Estimated by a model fitted to DFT

At the estimated r2SCAN+rVV10 level, I-4 ZnGa2Se4(100) on P-43m Cu3TaS4(100) shows a W_sep of 0.46 J/m^2.